Machine-learning estimates, not calculations

Within ML-predicted r2SCAN+rVV10, rhombohedral Ni$_3$C(01$\bar{1}$2)/orthorhombic W$_2$C(010) is found to have a work of separation of 5.44 J/m².
Within ML-predicted r2SCAN+rVV10, P6/mmm LaGa2(0001) on P42/mnm IrO2(101) is found to have a work of separation of 4.14 J/m².
tetragonal Nb$_5$Se$_4$(100)/α-Pt$_2$Si(101) was studied in ML-predicted r2SCAN+rVV10, where its work of separation equals 0.89 J/m².
Within ML-predicted r2SCAN+rVV10, cubic ZrN(100)/orthorhombic YSi(010) is found to have a work of separation of 1.36 J/m².
cubic CoSi$_2$(110)/hexagonal Nb$_2$AlC(0001) was studied in ML-predicted r2SCAN+rVV10, where its work of separation equals 4.86 J/m².
cubic YPd$_3$(100)/orthorhombic NiSi(011) was studied in ML-predicted r2SCAN+rVV10, where its work of separation equals 3.63 J/m².
hexagonal TaB$_2$(10$\bar{1}$1)/hexagonal TaS$_2$(0001) was studied in ML-predicted r2SCAN+rVV10, where its work of separation equals 1.27 J/m².
Within ML-predicted r2SCAN+rVV10, orthorhombic HfGeTe$_4$(010)/orthorhombic La$_2$TiO$_5$(001) is found to have a work of separation of 0.64 J/m².
tetragonal PdHg(101)/cubic InSb(100) was studied in ML-predicted r2SCAN+rVV10 (remark: this method failed a lab check: work of separation), where its work of separation equals 1.09 J/m².
bcc Ta(110)/monoclinic MoO$_2$(100) was studied in ML-predicted r2SCAN+rVV10, where its work of separation equals 3.51 J/m².
Within ML-predicted r2SCAN+rVV10, cubic Si(111)/hexagonal perovskite Ba$_5$Ta$_4$O$_{15}$(0001) is found to have a work of separation of 0.37 J/m².
hexagonal Nb$_2$AlC(0001)/tetragonal Cu$_2$HgGeS$_4$(110) was studied in ML-predicted r2SCAN+rVV10 (remark: this method failed a lab check: work of separation), where its work of separation equals 3.22 J/m².
tetragonal MoSi$_2$(001)/cubic NiAl(110) was studied in ML-predicted r2SCAN+rVV10, where its work of separation equals 2.94 J/m².
cubic Yb(100)/cubic MgAl$_2$O$_4$(100) was studied in ML-predicted r2SCAN+rVV10 (remark: this method failed a lab check: work of separation), where its work of separation equals 2.04 J/m².
α-V$_2$C(010)/orthorhombic Hf$_3$AlN(010) was studied in ML-predicted r2SCAN+rVV10, where its work of separation equals 4.24 J/m².
RuAl(110) on Sc2O3(110) (bixbyite structure) was studied in ML-predicted r2SCAN+rVV10 (remark: this method failed a lab check: a work of adhesion's change between two substrates), where its work of separation equals 1.36 J/m².